Machine-learning estimates, not calculations

With estimated r²SCAN+rVV10, we obtain for TiRu(100) on top of GdInO<sub>3</sub>(10-10) (remark: this method failed a lab check: work of separation) a work of separation of 3.47 J/m².